Estimates for ideal, clean interfaces

Calculations on cubic Sc₄C₃ (100) covered by cubic ScB₁₂ (100) with ML-predicted r2SCAN+rVV10 (remark: this method failed a lab check: work of separation) yield a separation work of 3.63 J/m^2.
Calculations on cubic TaN (100) covered by orthorhombic Nb₂B₃ (111) with ML-predicted r2SCAN+rVV10 yield a separation work of 3.31 J/m^2.
With ML-predicted r2SCAN+rVV10, we obtain for tetragonal K₂HgO₂ (110) covered by trigonal MgI₂ (0001) a separation work of 0.21 J/m^2.
With ML-predicted r2SCAN+rVV10, we obtain for cubic Nb₃Te (110) covered by cubic Al (111) a separation work of 4.47 J/m^2.
Calculations on P4/mmm FePt(101) on P63/mmc PtSb(10-10) with ML-predicted r2SCAN+rVV10 yield a separation work of 1.97 J/m^2.
With ML-predicted r2SCAN+rVV10, we obtain for orthorhombic Cs₂Se₃ (110) covered by tetragonal Nb₄N₅ (100) (remark: this method failed a lab check: work of separation) a separation work of 1.1 J/m^2.
With ML-predicted r2SCAN+rVV10, we obtain for tetragonal In (001) covered by cubic ScAl₃ (100) a separation work of 1.64 J/m^2.
Calculations on hexagonal NbB₂ (0001) covered by tetragonal Sn (110) with ML-predicted r2SCAN+rVV10 yield a separation work of 3.4 J/m^2.